# Surrogate-model predictions for materials that may not exist (not simulated directly)

When Ba2MgC6O6N6 [R-3, #148] is calculated with ML-r²SCAN, the stiffness coefficient c12 is 69 GPa. We ran ML-r²SCAN on Zr2Al3Cr4Sn3Mo18 [Pm-3, #200] and found that its stiffness coefficient c12 is 110 GPa. When La2Li4CoNi [Amm2, #38] is calculated with ML-r²SCAN, the stiffness coefficient c12 is 23 GPa. We ran ML-r²SCAN on LuAlGa5 [Amm2, #38] and found that its stiffness coefficient c12 is 53 GPa. When LiAlHf2O6 [C2/c, #15] is calculated with ML-r²SCAN, the stiffness coefficient c12 is 106 GPa. When Zr2MoGe2 [P4/mbm, #127] is calculated with ML-r²SCAN, the stiffness coefficient c12 is 101 GPa. When Tb7AlI12 [R-3] is calculated with ML-r2SCAN+rVV10, the stiffness coefficient c12 is 9 GPa. We ran ML-r²SCAN on BFeO2 [Pna2_1, #33] and found that its stiffness coefficient c12 is 125 GPa. When NiGeFeO6 [P-31c, #163] is calculated with ML-r2SCAN+U, the stiffness coefficient c12 is 142 GPa. When SrLaRhAg [Amm2, #38] is calculated with ML-r²SCAN, the stiffness coefficient c12 is 38 GPa. When Ta2TiAu2 [I4/mmm, #139] is calculated with ML-r²SCAN, the stiffness coefficient c12 is 171 GPa. We ran ML-r²SCAN on NaNbSe2 [P6_3/mmc, #194] and found that its stiffness coefficient c12 is 39 GPa.